ML estimates for possibly hypothetical materials

With ML-DFT (r2SCAN), we obtain for GaRu₆V₅ (Immm) a resistivity–mean free path product (ρλ) of 14.2 ×10⁻¹⁶ Ω m². With ML-DFT (r2SCAN), we obtain for Ga₁₂RhLa₂ (I4̄2d) a resistivity–mean free path product (ρλ) of 26.8 ×10⁻¹⁶ Ω m². Calculations on Sr2PtZn7 (P-4m2) with ML-DFT (r2SCAN) yield a resistivity–mean free path product (ρλ) of 13.0 ×10⁻¹⁶ Ω m². Calculations on Cs₂SbI₆ (Fm3̄m) with ML-r2SCAN+rVV10 yield a resistivity–mean free path product (ρλ) of 61.7 ×10⁻¹⁶ Ω m². Calculations on LaAgPb (P63mc) with ML-DFT (r2SCAN) yield a resistivity–mean free path product (ρλ) of 242 ×10⁻¹⁶ Ω m². Calculations on CoTi₂Mg (Cmcm) with ML-DFT (r2SCAN) yield a resistivity–mean free path product (ρλ) of 20.1 ×10⁻¹⁶ Ω m². With ML-DFT (r2SCAN), we obtain for Ir₄VTa₂As₄ (Pm) a resistivity–mean free path product (ρλ) of 44.1 ×10⁻¹⁶ Ω m². Calculations on Cr₄Fe₃ (I4/mmm) with ML-DFT (r2SCAN) yield a resistivity–mean free path product (ρλ) of 18.6 ×10⁻¹⁶ Ω m².